Machine-learning estimates, not calculations

The Re-on-Hf substitution adjacent to the Ta-on-Hf substitution in Hf0.5Zr0.5O2 in hafnia's polar orthorhombic form, with Hf and Zr in alternate (001) planes was studied in ML-HSE06 (remark: shallow levels aren't counted), where its location of ε(+4/+3) above the valence band edge equals 2.32 eV.